{"formula": "monoclinic CsZn3P13", "sg": "Pm", "case": "germanium dopant on a phosphorus site", "xc": "ML-HSE06 hybrid DFT", "remark": "further charges may be stable", "acceptor ionization energy (0/−) [eV]": 0.21}
{"formula": "rhombohedral RbYS2", "sg": "R-3m", "case": "magnesium dopant on an yttrium site", "xc": "ML-DD-RSH-CAM", "remark": "further charges may be stable", "acceptor ionization energy (0/−) [eV]": 1.05}
{"formula": "monoclinic PdSeO4", "sg": "C2/c", "case": "nitrogen dopant on an oxygen site", "xc": "ML-r2SCAN with HSE06 band edges", "remark": "further charges may be stable", "acceptor ionization energy (0/−) [eV]": 2.41}
{"formula": "SrY2O4", "sg": "Pnma", "case": "N on O's site", "xc": "ML-HSE06 hybrid DFT", "remark": "further charges may be stable", "acceptor ionization energy (0/−) [eV]": 2.12}